Within ML-r²SCAN and r²SCAN+rVV10, CsErCdTe3 in Cmcm is found to have an electronic dielectric constant of 6.13.
Cs2Pt3Se4 in P-1 was studied in ML-r²SCAN and r²SCAN+rVV10, where its electronic dielectric constant equals 6.87.